Please note that all values here are machine-learned estimates of the indicated method's results, not actual calculations or measurements. Some random noise has been added.

The ML-estimated r²SCAN segregation energy per atom (most stable interface position minus a position inside the semiconductor) for Mg substituting for Si at the interface of silicon(111) with an overlayer of zinc (remark: an idealized interface) is about -1.88 eV.
The entry for the C_i defect at the interface that silicon(100) forms with ZrAg (remark: an idealized interface) records the ML-estimated r²SCAN segregation energy as -3.8 eV.
This section concerns the cobalt/silicon(100) heterointerface hosting interstitial N (remark: an idealized interface), whose minimum segregation energy (interface minus semiconductor interior, at the most favourable site) in ML-estimated r²SCAN is -2.5 eV.
The entry for an interface between tantalum (bcc) and silicon(110) containing one Co atom in an interstitial position (remark: an idealized interface) records the ML-estimated r²SCAN segregation energy as -2.48 eV.
As for one N atom in place of a host Si atom at the titanium (hcp)/silicon(100) interface (remark: an idealized interface), the segregation energy (negative when the best interface site is more stable than a site inside the semiconductor) with ML-estimated r²SCAN comes out at about -3.42 eV.
Going by ML-estimated r²SCAN, the segregation energy (dopant energy at the best interface site minus that inside the semiconductor) for S at an interstitial site where Ti3Ir meets silicon(110) (remark: an idealized interface) should be -2.76 eV.
Estimated segregation energy for B on the Si sublattice at the plane of contact between diplatinum silicide and SiGe(110) (remark: an idealized interface) (ML-estimated r²SCAN): 0.5 eV.
Property: segregation energy (negative when the best interface site is more stable than a site inside the semiconductor); system: substitutional Ga on the Si site at an interface site in the NbIr (relaxed from COD 2310164)/silicon(110) stack (remark: an idealized interface); ML-estimated r²SCAN value: -0.6 eV.
Estimated dopant segregation energy for substitutional As on the Si site sitting between the PtIn2 film and the silicon(100) surface (remark: an idealized interface) (ML-estimated r²SCAN): -0.7 eV.
The entry for one Pt atom in an interstitial position where CaGe meets silicon(110) (remark: an idealized interface) records the ML-estimated r²SCAN bulk-to-interface transfer energy (dopant energy at the best interface site minus that in the semiconductor) as about -2.39 eV.
Result for an extra Fe atom between lattice sites in the interfacial region of aluminum (fcc)/SiGe(110) (remark: an idealized interface), ML-estimated r²SCAN level, interfacial dopant segregation energy: -2.57 eV.
In this work, the segregation energy (final minus initial energy as the dopant leaves the semiconductor interior for the best interface site) for the Ge_Si substitutional defect at the interface between vanadium digermanide and silicon(100) (remark: an idealized interface) at the ML-estimated r²SCAN level is 0.2 eV.
For a system consisting of N on the Si sublattice sitting between the Ni3Ge film and the silicon(111) surface (remark: an idealized interface), the ML-estimated r²SCAN interface segregation energy (referenced to the dopant inside the semiconductor, negative if the best interface site attracts it) is -1.92 eV.
The predicted energy of segregation (dopant at the optimal interface site minus dopant in the semiconductor) for the H_i defect at the interface that germanium(111) forms with titanium digermanide (C54) (remark: an idealized interface), using ML-estimated r²SCAN, is about -0.5 eV.
For the interface segregation energy (lowest-energy interface site minus semiconductor bulk site) of B at a site normally held by Si at the interface between a-Ta0.9Nb0.1O2.5 and silicon(100) (remark: an idealized interface; a learned potential made the glass), ML-estimated r²SCAN yields -0.6 eV.
